We used a machine-learned model to estimate what the named method would give for every value below; these are not calculations or measurements. Some random noise has been added.

Checked the ML-estimated HSE06 binding energy (separated minus paired, all defects neutral) for the nearest-neighbour pair of a substitutional Ta atom and Ba substituting for Ge in germanium and got 2.8 eV.
[ML-estimated HSE06] The neutral complex binding energy for a defect pair in silicon with the Ag-on-Si substitution next to interstitial Mo is 1.8 eV.
Note that the ML-estimated HSE06 pairing energy (isolated neutral defects minus neutral pair, positive if bound) for the Ni_Ce substitutional defect in the first coordination shell of one vanadium atom in an interstitial position in fluorite CeO2 is about 4.05 eV.
For a single vanadium interstitial at the boundary between Si(110) and a film of Hf5Ge3 (remark: an idealized interface), the ML-estimated r2SCAN minimum segregation energy (interface minus semiconductor interior, at the most favourable site) is -3.1 eV.
The ML-estimated HSE06 number for the neutral complex binding energy of a defect pair in SiGe, ordered as zinc blende (the real alloy is random) with As substituting for Ge next to a single Ni interstitial is 0.2 eV.
The ML-estimated r2SCAN+rVV10 value of the relaxed separation work for the Ta(110)/MgO(110) (rock salt structure) boundary decorated with 1/4 ML of F (remark: this method failed a lab check: a work of adhesion's change between two substrates) is about 1.96 J/m2.
The energy of segregation (dopant at the optimal interface site minus dopant in the semiconductor) for O at an interstitial site at an interface site in the Y2Au/Si(110) stack (remark: an idealized interface), according to ML-estimated r2SCAN, is -1.8 eV.
